Values estimated by a neural network for materials that may not exist (not calculations)

Task: estimate the ML-r2SCAN result for Al5In [P4/mmm].
Answer: rigidity modulus 23 GPa